ML-r2SCAN+rVV10 gives a TiO₂(101) (P4₂/mnm)/LaPt₂(111) (Fd3̄m) junction (remark: this method failed a lab check) an ideal work of separation of 2.44 J/m².

ML-r2SCAN+rVV10 predicts that a TiO₂(110) (P4₂/mnm)/Ge₃N₄(101̄0) (P31c) junction (remark: this method failed a lab check) has an ideal work of separation of 1.28 J/m².

an ML model of the study of a defect (r2SCAN+rVV10, against HSE06's band edges) gives Hᵢ in Cl6 Hf1 K1 Tl1 [P3̄1c, no. 163] (remark: further charges may be stable) a formation energy of the defect with the Fermi level at mid-gap, under growth conditions that favour it of 1.82 eV.

ML-G0W0 with spin-orbit coupling gives Au1 Ga2 Li1 O4 [P3̄m1, no. 164] a predicted band gap Eg of 2.03 eV.

ML-r2SCAN and HSE06 predicts that Al1 O4 Ru1 [P2/c, no. 13] has a static dielectric constant of 20.4.

ML-r2SCAN gives Zr dissolved in Co (hcp) at 550 K a segregation free energy at grain boundaries (ΔF_seg) of -0.90 eV.

ML-r2SCAN+U predicts that Mn1 Ni1 O6 Tl2 [Pccn, no. 56] has a ΔEf of -1.22 eV per atom.

ML-r2SCAN+rVV10 with HSE06 band edges predicts that the LaMg₂(110) (Fd3̄m)/La₂O₃(0001) (P3̄m1) interface (remark: this method failed a lab check) has an electron injection barrier of 1.17 eV.

ML-r2SCAN and r2SCAN+rVV10 predicts that Ag1 Br2 [Pnna, no. 52] has a high-frequency dielectric constant of 8.1.

ML-r2SCAN+rVV10 predicts that Na2 O4 Pb1 Th1 [P2/m, no. 10] has a ΔEf of -2.48 eV per atom.

ML-r2SCAN+rVV10 predicts that the W(110)–V-terminated V₃Si(001) interface (remark: this method failed a lab check) has an ideal work of separation of 5.09 J/m².

ML-HSE06 gives F on O's site in Pt3O3N2 [Cmcm] (remark: further charges may be stable) a (+/0) level relative to the valence band maximum of 1.03 eV.

ML-r2SCAN gives the (111̄) face of Cu1 S1 Te1 Y1 [P2₁/c, no. 14] an E_vac − E_VBM of 4.93 eV.

ML-HSE06 + spin-orbit coupling predicts that GaAs/Al0.125Ga0.875As0.9375P0.0625 on InP(001) (remark: this method failed a lab check) has a conduction band discontinuity ΔEc (positive if higher in Al₀.₁₂₅Ga₀.₈₇₅As₀.₉₃₇₅P₀.₀₆₂₅) of 0.12 eV.

ML-r2SCAN gives Hf3 Se2 [I4/mmm, no. 139] a resistivity ρ at 300 K of 30.4 micro-ohm cm.

ML-r2SCAN predicts that the (111) face of Pt1 Si1 Ti1 [F4̄3m, no. 216] (from the bulk band edges) has an E_vac − E_VBM of 4.56 eV.

ML-DD-RSH-CAM with spin-orbit coupling predicts that F1 Ga1 S1 [P2₁3, no. 198] has a predicted band gap Eg of 5.34 eV.

ML-r2SCAN+rVV10 gives amorphous Al52Si23Sr20Li5 oxide (remark: a learned potential made the glass) an elastic modulus (E) of 86 GPa.

ML-r2SCAN+rVV10 gives P4/mmm TlAlF4(001) on Fd-3m Gd2Ti2O7(100) (remark: this method failed a lab check) an ideal work of separation of 0.60 J/m².

ML-r2SCAN+rVV10 predicts that the TiAl(101)–B₂O₃(011̄1) interface (remark: this method failed a lab check) has an ideal work of separation of 0.57 J/m².

ML-r2SCAN predicts that B2 Ba4 Si3 Zn3 [Pnma, no. 62] has a compression modulus of 40.5 GPa.

an ML model of the study of adsorption in HSE06 (starting from r2SCAN's structures) gives the (001) face of Al1 Ni2 Zr1 [P4/mmm, no. 123] a HSE06 adsorption energy of C of 1.17 eV.

ML-r2SCAN+rVV10 gives the (101) face of Be1 Ga2 S4 [I4̄, no. 82] an E_surf of 0.83 J/m².

ML-r2SCAN+rVV10 with HSE06 band edges gives 4H SiC(10-10) on P63/mmc WSe2(0001) a valence band discontinuity ΔEv (positive if higher in SiC) of -0.93 eV.

an ML model of a learned potential gives amorphous Si₀.₄₆Al₀.₃₉Y₀.₁₅O₁.₇₃ a dens. of 2.91 g/cm3.

ML-r2SCAN gives the (001) face of Ag1 Pd2 [I4/mmm, no. 139] an E_surf of 1.42 J/m².

ML-PBEsol gives the (201̄) face of Ge1 Mn1 Ni4 [C2/m, no. 12] an E_surf of 2.07 J/m².

ML-HSE06 on a learned potential's paths gives Ga migration by the interstitial mechanism in Ga2Ti6O13 [C2/m] (charge: 2, path: the easiest) an Em of 1.01 eV.

ML-r2SCAN gives the TiN/4H-SiC(0001̄) interface an interface energy per unit area of 1.19 J/m².

ML-optB86b-vdW predicts that Pd5As4 [P-3m1] has a predicted band gap Eg of 0.00 eV.

ML-r2SCAN+U gives the (130) face of Ag1 O4 V2 [C222₁, no. 20] (from the bulk band edges) an E_vac − E_VBM of 4.76 eV.

ML-r2SCAN predicts that v_V× in tetragonal V₅Si₃ (V-rich) has an E_f of 2.66 eV.